# Values estimated by a neural network for known or invented materials (not simulated directly)

When a dilute solid solution of titanium in cubic Si (space group Im-3m) is calculated with ML-r2SCAN, the heat of solution from its element is 0.09 eV.